Surrogate-model predictions

formula	functional	interfacial work of separation [J m⁻²]
CrB-type TaB(111)/tetragonal Y2BiO2(101) interface	surrogate r2SCAN+rVV10	2